Estimates, from a fitted model

Columns: ML-estimated elastic constant C11 [GPa]; ML-estimated volume modulus [gigapascals]
RbGa 25.9, 15
Zn2SnS3 87, 41
Fe2.925Ca0.081Mg0.0656Zn0.0035Al1.9Si3O12 303, 180
BaMg0.3Nb0.7O3 245, 140
Y2Fe 74, 53
Ge3Ga2Co3S12 91, 42
La2.04Ca0.96Te4 72, 44
PbMg0.56Nb0.44O3 176, 110
Fe0.9Mn0.1 206, 140
K2RbNb2HgF15 40.5, 22
NaCdF3 116, 57
Fe0.18Re0.82 523, 350
Ge3As4 73, 47
HoRh2As2In 198, 130
ErV6Sn8 190, 100
GdFe0.97Ni2.03 150, 110
CaF3K 111, 50
Nb0.08Ta0.92S2 191, 56
Fe0.92Ga0.08 (Im-3m) 220, 150
Mn9InAs7 99, 54
HgH2 (Fm-3m) 32.4, 17
Mg0.93Mn0.07O2H2 148, 42
Pt2CuNi 283, 220
BaCsF3 66, 37
Bi0.95O0.05 68, 39
Ca4MnO19P4Sr3 129, 90
Hf0.66Y0.34O1.909 317, 170
Tl5SbTe3S 38.8, 24
NiB12 431, 220
Mo3Sb3.06Te3.94 138, 72
Al0.8Co6.32W0.792Ti0.088 269, 210
Cd2Si 107, 63